Rough figures, taken from calculations and perturbed at random.

This section concerns a-Ti₀.₃₃Si₀.₆₇/Si interface model 2 with Ga_Si in plane 4 (site 4, 4 Si in the first shell), whose ΔE_seg (bulk reference) in approximate r²SCAN (VASP, relaxed) is -0.2 eV.
The entry for a complex of Y on the Hf site and Al on the Si site in zircon-type HfSiO₄ records the approximate PBE0 (-1/-2) double acceptor level above the valence band as 1.6 eV.
Modelling a complex of the O self-interstitial and S on the O site in beta-Ga₂O₃ (C2/m) with approximate HSE06, one finds that the association energy for neutral pair from neutral constituents (> 0 is attractive) is about 1.91 eV.
The association energy for neutral pair from neutral constituents (> 0 is attractive) that approximate HSE06 assigns to F on O's site next to La on Al's site in alpha-Al2O3 (R-3c) is about 1.40 eV.
The approximate r2SCAN functional places the (+1/0) donor level above the valence band for a complex of a K interstitial and Mg on the Si site in alpha-quartz SiO₂ (remark: the host may rearrange around Mg_Si–K_i(+1); Mg_Si–K_i(+1) may not be converged) at 0.86 eV.
According to approximate LDA (Quantum ESPRESSO, on a learned potential's structure), the mean segregation energy ΔE_seg per point defect for Mo Σ11(332) with C_i at GB site 1 equals about -2.12 eV.
